## RaSO₃ (P2₁/m, No. 11)
ML-r2SCAN shifted to the HSE06 gap results
direct absorption onset at α = 1 μm⁻¹: 6.09 eV

## LaScTeO₆ (P312, No. 149)
ML-r2SCAN shifted to the HSE06 gap results
direct absorption onset at α = 1 μm⁻¹: 5.51 eV

## MgPb₂Br₆ (R3̄m, No. 166)
ML-r2SCAN+rVV10 shifted to the HSE06 gap results
direct absorption onset at α = 1 μm⁻¹: 4.00 eV

## Na2OsF7 (P-3)
ML-r2SCAN shifted to the HSE06 gap results
direct absorption onset at α = 1 μm⁻¹: 3.84 eV

## Na2LiIrCl6 (R3)
ML-r2SCAN shifted to the HSE06 gap results
direct absorption onset at α = 1 μm⁻¹: 3.92 eV

## LiTi4Ag7Se4O24 (R-3)
ML-r2SCAN shifted to the HSE06 gap results
direct absorption onset at α = 1 μm⁻¹: 3.38 eV

## AgHg₂BSe₄ (Pmn2₁, No. 31)
ML-r2SCAN+rVV10 shifted to the HSE06 gap results
direct absorption onset at α = 1 μm⁻¹: 1.00 eV

## CaV₂(AsO₄)₂ (C2/c, No. 15)
ML-r2SCAN+U shifted to the HSE06 gap results
direct absorption onset at α = 1 μm⁻¹: 3.15 eV

## C5H5CuN6O (P21/c)
ML-r2SCAN+rVV10 shifted to the HSE06 gap results
direct absorption onset at α = 1 μm⁻¹: 1.75 eV

## NdPSe₄ (I4₁/acd, No. 142)
ML-r2SCAN shifted to the HSE06 gap results
direct absorption onset at α = 1 μm⁻¹: 2.64 eV

## CsPt(O₂)₂NCl (P2₁2₁2₁, No. 19)
ML-r2SCAN shifted to the HSE06 gap results
direct absorption onset at α = 1 μm⁻¹: 2.53 eV

## KNaAgCl₃ (P2₁/m, No. 11)
ML-r2SCAN+rVV10 shifted to the HSE06 gap results
direct absorption onset at α = 1 μm⁻¹: 4.18 eV